A fitted model's guesses for known or invented materials.

Calculations on the (20-1) surface plane of monoclinic Ba8PtSi2O14 (C2/m, no. 12) with ML-r²SCAN+U yield an ionization energy of 3.54 eV.

Calculations on the (102) surface plane of triclinic Sr3Zn8Cr(WO4)8 (P-1, no. 2) with ML-r2SCAN meta-GGA yield an ionization energy of 4.06 eV.

With ML-r2SCAN meta-GGA, we obtain for the (021) surface plane of orthorhombic YNbO4 (Pban, no. 50) an ionization energy of 7.10 eV.

Calculations on the (310) surface plane of tetragonal Sr2MnWO6 (I4/m, no. 87) with ML-r2SCAN meta-GGA yield an ionization energy of 4.30 eV.

With ML-r2SCAN meta-GGA, we obtain for the (10-10) surface plane of hexagonal Ba3Se2MoO9 (P6_3/mmc, no. 194) an ionization energy of 4.00 eV.

Calculations on the (02-21) surface plane of rhombohedral LaFeGe2Rh2O10 (R3, no. 146) with ML-r2SCAN meta-GGA yield an ionization energy of 5.24 eV.

Calculations on the (11-20) surface plane of rhombohedral WAs2Te2 (R3m, no. 160) with ML-r²SCAN+rVV10 yield an ionization energy of 4.87 eV.

With ML-r2SCAN meta-GGA, we obtain for the (110) surface plane of triclinic CsGd(SeO4)2 (P-1, no. 2) an ionization energy of 7.23 eV.

With ML-r²SCAN+U+rVV10, we obtain for the (12-1) surface plane of monoclinic Ca4Mn3AlO10 (Pm, no. 6) an ionization energy of 4.73 eV.

Calculations on the (001) surface plane of orthorhombic CaV2O6 (C222, no. 21) with ML-r2SCAN meta-GGA yield an ionization energy of 6.70 eV.

Calculations on the (11-20) surface plane of trigonal Be3ZnTe4 (P3m1, no. 156) with ML-r²SCAN+rVV10 yield an ionization energy of 5.46 eV.

With ML-r²SCAN+U, we obtain for the (001) surface plane of monoclinic Sn2HgMn2F14 (C2/c, no. 15) an ionization energy of 7.54 eV.